Output of a DFT surrogate for possibly hypothetical materials.

formula & space group & system & theory & remark & result \\
\hline
Zr & P6_3/mmc, hexagonal & dilute In dopant & ML-DFT-r2SCAN & - & ΔH_sol (elemental solute reference) -0.91 eV \\
SrMg2N2 & P-3m1, trigonal & aluminum substituting for magnesium & ML-DFT-HSE06 & further charges may be stable & (+1/0) level relative to the valence band maximum 2.94 eV \\
Y2MnCrO6 & P-1, triclinic & - & ML-r2SCAN+U & - & estimated band gap 1.27 eV \\
amorphous zirconium-tantalum-iron-nitrogen (71 at.% Zr, 8 at.% Ta, 4 at.% Fe and 17 at.% N) & - & - & ML-DFT-r2SCAN & a learned potential made the glass & E_form -0.47 eV per atom \\
La2Tb3P5O20 & P2_1, monoclinic & - & ML-r2SCAN, quasi-harmonic to first order & - & αV/3 at room temperature (r2SCAN) 6.4 ppm/°C \\
amorphous Al68Co32 oxide & - & - & ML-r2SCAN+rVV10 & a learned potential made the glass & E_form -2.81 eV per atom \\
MgCd3Ge4P8 & P-4, tetragonal & - & ML-HSEsol & - & estimated band gap 1.90 eV \\
TlErS2(0001) on top of KAs(010) & - & - & ML-r2SCAN+rVV10 with HSE06 band edges & 4f levels left out & valence band offset (TlErS2 relative to KAs) -0.82 eV \\
Ti4Cu2Se & Fd-3m, cubic & neutral vacant selenium site, μ_Se at the Se-rich limit & ML-DFT-r2SCAN & - & formation energy 4.41 eV \\
ZrRh3Ge2 (10-10) & P6_3/mmc, hexagonal & - & ML-DFT-r2SCAN & - & E_surf 1.85 J m⁻² \\
Nb3Pt(110) on SiO2(001) (P4_12_12) & - & - & ML-r2SCAN+rVV10 & this method failed a lab check & interface separation energy 3.02 J m⁻² \\
Mg14Cd12Te25S & C222, orthorhombic & - & ML-r2SCAN+rVV10 & - & shear modulus 12.8 GPa \\
TaB2(0001) on Cu(111) & - & - & ML-r2SCAN+rVV10 & this method failed a lab check & interface separation energy 4.45 J m⁻² \\
V2N & Pbcn & (110) surface & ML-DFT-r2SCAN & - & WF 3.51 eV \\
SrSn2As2 & P6_3/mmc, hexagonal & at T = 300 K & ML-r2SCAN+rVV10 & - & isotope-pure lattice thermal conductivity (LTC) 5.3 W m-1 K-1 \\
HfTiBiP & P-3m1, trigonal & - & ML-DFT-r2SCAN & - & estimated band gap 0.00 eV \\
amorphous gallium-arsenic-selenium-sulfur (5 at.% Ga, 49 at.% As, 25 at.% Se and 21 at.% S) & - & - & an ML model of a learned potential & - & density 3.98 g/cm^3 \\
amorphous Zr54Ge28La12Nb6 oxide & - & - & ML-r2SCAN+rVV10 & a learned potential made the glass & density 5.23 g/cm^3 \\
Al0.75Ga0.25As/Al0.5Ga0.5As0.25Sb0.75 on In0.9625Ga0.0375P(001) & - & - & ML-HSE06 + SOC & this method failed a lab check & valence band offset (Al0.75Ga0.25As relative to Al0.5Ga0.5As0.25Sb0.75) -0.76 eV \\
ErPt2 on diamond(111) & - & - & ML-r2SCAN with HSE06 band edges & this method failed a lab check; 4f levels left out & Schottky barrier Φn 4.15 eV \\
amorphous Si57Fe43 oxide & - & - & ML-r2SCAN+rVV10 & a learned potential made the glass & E-modulus 64 GPa \\
P-3m1 SrMg2Sb2(0001) on Pnma SrCaSn(001) & - & - & ML-r2SCAN+rVV10 & this method failed a lab check & interface separation energy 1.03 J m⁻² \\
a-Ga16.3Zn11.1Si10.3Zr2O60.2 & - & - & ML-r2SCAN+rVV10 & a learned potential made the glass & E_form -2.28 eV per atom \\
Y2Pt2La & I4mm, tetragonal & - & ML-DFT-r2SCAN & - & estimated band gap 0.00 eV \\